Machine-learning estimates, not calculations

With surrogate HSE06, we obtain for a single Se atom replacing As in the first coordination shell of an extra Cu atom between lattice sites in zinc-blende GaAs (space group F-43m) a charge-conserving binding energy for Se_As(+1) + Cu_i(+1) → Se_As–Cu_i(+2) of -0.3 eV.
With ML-estimated HSE06, we obtain for a Si interstitial beside a Co_i interstitial in silicon a reaction energy gain for Co_i(0) + Si_i(0) → Co_i–Si_i(0) of 1.56 eV.
With surrogate HSE06, we obtain for a complex of silver replacing a silicon atom and a missing carbon atom in 4H-SiC a binding energy (Fermi level at mid-gap) of 4.4 eV.
With ML-predicted HSE06, we obtain for a nearest-neighbor pair of substitutional Ti on the Hf sublattice and an As atom occupying a Hf site in Hf0.5Zr0.5O2 in hafnia's polar orthorhombic form, with Hf and Zr in alternate (001) planes a binding energy evaluated at the host's own trapped hole's level of 0.28 eV.
With estimated HSE06, we obtain for a complex of Be substituting for Si and Be replacing a Si atom in sinoite (Si2N2O) an equilibrium binding energy at the conduction band's bottom of -2.31 eV.
With ML-estimated HSE06, we obtain for a complex of a Cd_Al substitution and a Na_Al substitution in sapphire (Al2O3) a reaction energy gain for Cd_Al(0) + Na_Al(0) → Cd_Al–Na_Al(0) of 0.77 eV.
With estimated HSE06, we obtain for the Cl_N-In_Ga complex in wurtzite GaN a complex binding energy for total charge +2 of -0.05 eV.
With estimated HSE06, we obtain for a complex of selenium substituting for oxygen and a hydrogen interstitial in monoclinic HfO2 (space group P21/c) a reaction energy gain for Se_O(+4) + H_i(+1) → Se_O–H_i(+5) of -0.55 eV.
Calculations on tantalum substituting for scandium paired with a lithium interstitial in bixbyite Sc2O3 with ML-predicted HSE06 yield a binding energy for all-neutral constituents of 0.69 eV.
With ML-estimated HSE06, we obtain for a nearest-neighbor pair of an antimony atom occupying a zinc site and aluminum in place of one zinc atom in zinc-blende ZnS a binding energy, neutral complex from neutral partners of 1.43 eV.
With estimated HSE06, we obtain for a complex of C replacing an O atom and a Si atom occupying a Hf site in hafnon, HfSiO4 a neutral complex dissociation energy of 2.01 eV.
With ML-estimated HSE06, we obtain for the Sc_Ti-Cr_i pair in tetragonal SrTiO3 a binding energy evaluated at the conduction band's bottom of 0.03 eV.
With ML-estimated HSE06, we obtain for La replacing a Be atom next to a Lu atom occupying a Be site in α-BeO a binding energy for E_F pinned at the valence band's top of -0.74 eV.
Calculations on Cl on O's site next to La on Ga's site in β-Ga2O3 (space group C2/m) with ML-predicted HSE06 yield a fixed-charge binding energy for Cl_O(+1) + La_Ga(+1) → Cl_O–La_Ga(+2) of -0.2 eV.
Calculations on Cl on O's site next to Hf on Ti's site in anatase TiO2 (space group I41/amd) with ML-HSE06 yield a fixed-charge binding energy (q = +3) of -0.17 eV.
With estimated HSE, we obtain for a hafnium atom occupying a tin lattice site paired with vanadium at an interstitial site in rutile tin(IV) oxide a binding energy Eb for EF at midgap (positive if bound) of 0.3 eV.